# A fitted model's guesses (not simulated directly)

| Crystal | Space group | Case | Method | Result |
|---|---|---|---|---|
| Ni<sub>3</sub>Mg<sub>6</sub>Na<sub>10</sub>H<sub>28</sub> | I4/mmm, No. 139 | temperature: 300 | ML-DFT (r2SCAN) | mean lattice thermal conductivity with one isotope of each element at 300 K by the Boltzmann equation in r2SCAN 3.5 W/(m K) |
| AgSbS<sub>2</sub>O<sub>8</sub> | R-3, No. 148 | at T = 300 K | ML-DFT (r2SCAN) | isotopically pure lattice thermal conductivity 0.78 W/(m K) |
| InBeCdCuS<sub>4</sub> | I-4, No. 82 | temperature: 300 | ML-r2SCAN+rVV10 | mean lattice thermal conductivity with one isotope of each element at 300 K by the Boltzmann equation in r2SCAN 6.5 W/(m K) |
| AgGeF<sub>3</sub> | R3m, No. 160 | at T = 300 K | ML-DFT (r2SCAN) | isotopically pure lattice thermal conductivity 0.81 W/(m K) |
| Cd<sub>2</sub>CaSb<sub>2</sub> | P-3m1, No. 164 | temperature: 300 | ML-r2SCAN+rVV10 | mean lattice thermal conductivity with one isotope of each element at 300 K by the Boltzmann equation in r2SCAN 1.95 W/(m K) |
| MnBO2 | I-4m2 | temperature: 300 | ML-DFT (r2SCAN) | mean lattice thermal conductivity with one isotope of each element at 300 K by the Boltzmann equation in r2SCAN 32.1 W/(m K) |
| ZrInBO<sub>5</sub> | P3<sub>1</sub>, No. 144 | at T = 300 K | ML-DFT (r2SCAN) | isotopically pure lattice thermal conductivity 3.5 W/(m K) |
| MnZnMg<sub>6</sub>O<sub>8</sub> | P4/mmm, No. 123 | at T = 300 K | ML-r2SCAN+U | isotopically pure lattice thermal conductivity 21.6 W/(m K) |
| NiSc<sub>3</sub>Ba<sub>2</sub>F<sub>18</sub> | Aea2, No. 41 | at T = 300 K | ML-r2SCAN+U | isotopically pure lattice thermal conductivity 1.15 W/(m K) |
| Sr<sub>10</sub>O<sub>26</sub>Th<sub>6</sub> | P-3, No. 147 | at T = 300 K | ML-DFT (r2SCAN) | isotopically pure lattice thermal conductivity 2.50 W/(m K) |
| ScLu<sub>3</sub>Si<sub>4</sub>H<sub>4</sub>O<sub>16</sub> | P-1, No. 2 | at T = 300 K | ML-DFT (r2SCAN) | isotopically pure lattice thermal conductivity 4.3 W/(m K) |
| Cu4TiTe4 | P21212 | at 300 K | ML-r2SCAN+rVV10 | isotopically pure lattice thermal conductivity 2.21 W/(m K) |
| Mg<sub>2</sub>PI | R-3m, No. 166 | at T = 300 K | ML-r2SCAN+rVV10 | isotopically pure lattice thermal conductivity 2.58 W/(m K) |
| BiInSeS2 | Pnma | at 300 K | ML-DFT (r2SCAN) | isotopically pure lattice thermal conductivity 1.22 W/(m K) |
| ordered Rb<sub>0.125</sub>Na<sub>0.875</sub>PaO<sub>3</sub> | P1, No. 1 | - | ML-DFT (r2SCAN) | mean lattice thermal conductivity with one isotope of each element at 300 K by the Boltzmann equation in r2SCAN 1.73 W/(m K) |
| Sc2SnVO6 | P1 | at 300 K | ML-r2SCAN+U | isotopically pure lattice thermal conductivity 10.9 W/(m K) |
| LuAsP<sub>4</sub> | P2<sub>1</sub>/m, No. 11 | at T = 300 K | ML-DFT (r2SCAN) | isotopically pure lattice thermal conductivity 7.9 W/(m K) |
| AlCdSbS | Pna2<sub>1</sub>, No. 33 | at T = 300 K | ML-DFT (r2SCAN) | isotopically pure lattice thermal conductivity 6.2 W/(m K) |
| GaCdSb<sub>3</sub> | Pna2<sub>1</sub>, No. 33 | at T = 300 K | ML-r2SCAN+rVV10 | isotopically pure lattice thermal conductivity 2.65 W/(m K) |
| CoCdBaF<sub>6</sub> | P-31c, No. 163 | at T = 300 K | ML-r2SCAN+U | isotopically pure lattice thermal conductivity 1.88 W/(m K) |
| NiAlO<sub>5</sub>As | P-1, No. 2 | at T = 300 K | ML-r2SCAN+U | isotopically pure lattice thermal conductivity 11.0 W/(m K) |
| BaCaSn | Pnma | temperature: 300 | ML-DFT (r2SCAN) | mean lattice thermal conductivity with one isotope of each element at 300 K by the Boltzmann equation in r2SCAN 1.68 W/(m K) |
| MnBeGd<sub>2</sub>O<sub>6</sub> | C2, No. 5 | temperature: 300 | ML-DFT (r2SCAN) | mean lattice thermal conductivity with one isotope of each element at 300 K by the Boltzmann equation in r2SCAN 7.7 W/(m K) |
| Bi2ZnS4 | Pnma | - | ML-DFT (r2SCAN) | mean lattice thermal conductivity with one isotope of each element at 300 K by the Boltzmann equation in r2SCAN 1.52 W/(m K) |